A fitted model's guesses (not simulated directly).

When La2Mg2Zn (space group C2/m, #12) is calculated with ML-r2SCAN, the ω_p is 2.40 eV. We ran ML-HSE06 on Ca2Mg10BiSb4P3 (space group P21/c) and found that its estimated energy band gap is 1.35 eV. When Rh at an interstitial site in SrSn7P10 (space group P1, #1) is calculated with ML-r2SCAN with HSE06 band edges (remark: further charges may be stable), the donor level (0/+) above E_v is 0.68 eV. When Pt(001)/B-terminated AlB2(0001) (aluminium diboride type) is calculated with ML-r2SCAN+rVV10 (remark: this method failed a lab check), the work of separation is 4.66 J m-2. When Be/Hg site exchange in HgBe3Te4 (space group P-4m2, #115) (charge: 0) is calculated with ML-r2SCAN+rVV10, the defect formation energy E_form of a closely spaced antisite pair is -0.10 eV. When a-Ge8In35Se44Te13 is calculated with ML-r2SCAN (remark: a learned potential made the glass), the static dielectric constant ε_0 is 19.7. When a neutral Cr vacancy in TaCrP (space group Pnma) (Cr-rich) is calculated with ML-r2SCAN, the defect formation energy is 0.83 eV. When Sr3Co3AgTeO11 (space group P-1) is calculated with ML-r2SCAN+U, the hole effective mass is 6.0 m_e. When BaNd2Mo4Se16 (space group C2/c, #15) is calculated with ML-HSE06 (remark: 4f levels left out), the estimated energy band gap is 1.59 eV. We ran ML-r2SCAN on NiGaS2 (space group P-4m2) and found that its bulk elastic modulus is 85 GPa. When the (100) face of Li3SbSe4 (space group Pmn21, #31) is calculated with an ML model of the study of adsorption in HSE06+D4 (starting from r2SCAN+rVV10's structures), the E_ads(O) from HSE06+D4 is 1.75 eV. When the (001) face of ordered MnGe0.5Si0.5 (space group P21, #4) is calculated with ML-r2SCAN, the surface energy σ is 1.37 J m-2. We ran ML-r2SCAN on ScRuAs (space group P-62m, #189) and found that its ω_p is 3.80 eV. We ran ML-PBEsol on Mg3InScTi3N8 (space group R-3m, #166) and found that its formation energy from the elements is -1.31 eV per atom. We ran ML-r2SCAN with HSE06 band edges on Mg-site Al in MgHgSi2P4 (space group I-4, #82) (Δμ at the growth limit of lowest defect ΔH_f) (remark: further charges may be stable) and found that its formation energy with the Fermi level at midgap is 0.16 eV. When Sr7MgSb2As7Pt7 (space group P63/mmc, #194) is calculated with ML-r2SCAN+rVV10, the average linear thermal expansivity at T = 300 K is 12.0 ppm/K. When amorphous Mg0.9Ti0.1O1.1 on Si is calculated with ML-r2SCAN with hybrid band edges (remark: a learned potential made the glass; this method failed a lab check), the electron injection barrier is 1.50 eV. We ran ML-DD-r2SCANH with spin-orbit coupling on (NH4)6Zn6FeF21 (space group R-3, #148) and found that its estimated energy band gap is 7.42 eV. We ran ML-HSE06 on Cs4LuSb2F13 (space group Cmcm) and found that its ε_∞ is 2.31. When AgAlS2 (space group Pmn21) is calculated with ML-r2SCAN and r2SCAN+rVV10, the static dielectric constant is 9.6. We ran ML-r2SCAN+rVV10 on double-layer SiPSe (remark: this method failed a lab check) and found that its work of separation is 0.252 J m-2. We ran ML-r2SCAN on the (011) face of KCoO2 (space group P1, #1) and found that its VBM depth below vacuum is 3.31 eV. We ran ML-r2SCAN+rVV10 on the (211) face of Ti2SiSe7 (space group I213, #199) and found that its surface energy σ is 0.31 J m-2. We ran ML-r2SCAN on Rb2GeO3 (space group Cmc21, #36) and found that its bulk elastic modulus is 40.1 GPa.